{"formula": "ErSi2In", "sg": "Fm-3m", "xc": "ML-r²SCAN", "interband ε2 (2 eV)": 24}
{"formula": "Mg4MoRh13Au4", "sg": "R3m", "xc": "ML-r²SCAN", "interband ε2 (2 eV)": 26}
{"formula": "In₅Ga₂As (indium gallium arsenide)", "sg": "I4/mcm", "xc": "ML-r²SCAN", "interband ε2 (2 eV)": 27}
{"formula": "intermetallic Sr₃BeGa₁₀", "sg": "Pmmm", "xc": "ML-r²SCAN", "interband ε2 (2 eV)": 22}
{"formula": "La2LuScSn2O", "sg": "R3m", "xc": "ML-r²SCAN", "interband ε2 (2 eV)": 15}
{"formula": "intermetallic HfCrCo₄", "sg": "Immm", "xc": "ML-r²SCAN", "interband ε2 (2 eV)": 27}
{"formula": "La₄ZrZn₉Ge₅ (lanthanum zirconium zinc germanide)", "sg": "Immm", "xc": "ML-r²SCAN", "interband ε2 (2 eV)": 25}
{"formula": "intermetallic YPd₂Zn₂", "sg": "C2/m", "xc": "ML-r²SCAN", "interband ε2 (2 eV)": 13}
{"formula": "RhIr₂P₆ (rhodium iridium phosphide)", "sg": "C2/m", "xc": "ML-r²SCAN", "interband ε2 (2 eV)": 8}
{"formula": "PdHf₃S₆ (palladium hafnium sulfide)", "sg": "R3̄", "xc": "ML-r²SCAN", "interband ε2 (2 eV)": 5.6}
{"formula": "BaSr3Ir", "sg": "Cmc21", "xc": "ML-r²SCAN+rVV10", "interband ε2 (2 eV)": 9}
{"formula": "MnNb12Ga2Ge4", "sg": "P4mm", "xc": "ML-r²SCAN", "interband ε2 (2 eV)": 25}
{"formula": "Ni₅TiMgCa₂P₅", "sg": "P4̄m2", "xc": "ML-r²SCAN+rVV10", "interband ε2 (2 eV)": 13}
{"formula": "intermetallic YbCoIn₅", "sg": "P4/mmm", "xc": "ML-r²SCAN", "interband ε2 (2 eV)": 33}
{"formula": "Ca8In2Bi4P", "sg": "P1", "xc": "ML-r²SCAN+rVV10", "interband ε2 (2 eV)": 12}
{"formula": "ScIr2PdB", "sg": "P4/mmm", "xc": "ML-r²SCAN", "interband ε2 (2 eV)": 23}
{"formula": "W3Pb", "sg": "P21/m", "xc": "ML-r²SCAN", "interband ε2 (2 eV)": 24}
{"formula": "intermetallic Ti₄TaPt", "sg": "P3̄m1", "xc": "ML-r²SCAN", "interband ε2 (2 eV)": 23}
{"formula": "ReRuAlSi₂ (rhenium ruthenium aluminum silicide)", "sg": "I4mm", "xc": "ML-r²SCAN", "interband ε2 (2 eV)": 7}
{"formula": "Y₂La₂Ge₂O", "sg": "I4/mmm", "xc": "ML-r²SCAN", "interband ε2 (2 eV)": 14}
{"formula": "Zr2TaAl8V5Ir3", "sg": "P-4m2", "xc": "ML-r²SCAN", "interband ε2 (2 eV)": 24}
{"formula": "Au₆BiZn₄Y₃La₄", "sg": "Cm", "xc": "ML-r²SCAN", "interband ε2 (2 eV)": 17}
{"formula": "intermetallic Ba₃Ga₄Au₄", "sg": "I4̄3m", "xc": "ML-r²SCAN", "interband ε2 (2 eV)": 16}
{"formula": "Al₃In₄Te₂Rh₆Se₆", "sg": "P4/nmm", "xc": "ML-r²SCAN", "interband ε2 (2 eV)": 13}
{"formula": "intermetallic SmPtSn₃", "sg": "I4mm", "xc": "ML-r²SCAN", "interband ε2 (2 eV)": 29}
{"formula": "intermetallic AlZnIn₆Au₈", "sg": "Pmmm", "xc": "ML-r²SCAN", "interband ε2 (2 eV)": 17}
{"formula": "intermetallic Hf₂Cu₂Na", "sg": "P4/mbm", "xc": "ML-r²SCAN", "interband ε2 (2 eV)": 17}
{"formula": "Sc₄Au₂Ge₅ (scandium gold germanide)", "sg": "P2/m", "xc": "ML-r²SCAN", "interband ε2 (2 eV)": 21}
{"formula": "Y3AuSi2", "sg": "P2/m", "xc": "ML-r²SCAN", "interband ε2 (2 eV)": 17}
{"formula": "intermetallic Mg₃Co₃IrRh", "sg": "Pmm2", "xc": "ML-r²SCAN", "interband ε2 (2 eV)": 22}
{"formula": "K2RbIn6", "sg": "Pm-3m", "xc": "ML-r²SCAN", "interband ε2 (2 eV)": 18}
{"formula": "BaRh12N6", "sg": "Imm2", "xc": "ML-r²SCAN", "interband ε2 (2 eV)": 21}